Machine-learning estimates, not calculations

At the ML-HSE06 level, the Ba_Hf-La_Hf pair in m-HfO2 (remark: shallow levels aren't counted) shows a -1/-3 thermodynamic level (from VBM) of 1.86 eV.

According to estimated HSE06, a complex of Mg at a Zr site and an O atom at an interstitial site in monoclinic ZrO2 (remark: shallow levels aren't counted) has a depth of the -2/-4 level below the CBM of 2.28 eV.

At the ML-r2SCAN level, the interstitial Bi atom, q = +1 in LaAlO3 (rhombohedral) shows a rate-limiting migration barrier of 1.12 eV.

According to estimated r2SCAN, Ti atom at an interstitial site, q = +1 in wurtzite GaN has an activation energy for migration of 1.89 eV.

At the ML-predicted HSE06 level, an As atom occupying an In site next to Ga substituting for In in zinc-blende InP (remark: shallow levels aren't counted) shows a transition level above valence band (+1/0) of 0.89 eV.

At the ML-estimated HSE06 level, the Mg_Zn-Sr_Zn complex in wurtzite ZnO [P63mc] shows an energy released by the reaction Mg_Zn(0) + Sr_Zn(0) → Mg_Zn–Sr_Zn(0) of -0.01 eV.

According to estimated HSE06, Si at a site normally held by Ge adjacent to a single Se atom replacing Ge in germanium has an association energy for Se_Ge(+2) + Si_Ge(0) → Se_Ge–Si_Ge(+2) of -0.06 eV.

According to ML-HSE06, the nearest-neighbour pair of substitutional N on the O site and Y substituting for Ti in tetragonal SrTiO3 has a defect-pair binding energy for N_O(-1) + Y_Ti(-1) → N_O–Y_Ti(-2) of -0.37 eV.

At the ML-estimated HSE06 level, Cl on C's site next to interstitial N in 4H-SiC [P63mc] (remark: shallow levels aren't counted) shows a thermodynamic +1/0 level above the valence band of 2.46 eV.

At the surrogate HSE06 level, Fe substituting for Sn with an empty O lattice site as its nearest neighbour in cassiterite (SnO2) shows a pair binding energy for a Fermi level at the conduction band's bottom of 0.21 eV.

At the ML-predicted HSE06 level, a complex of a B_Ti substitution and a H_i interstitial in rutile TiO2 shows a E_B (neutral) of 3.21 eV.

According to ML-predicted HSE06, the Cu_i-Na_i pair in alpha-quartz SiO2 [P3221] (remark: shallow levels aren't counted) has a (+3/+2) level measured from the valence band maximum of 0.91 eV.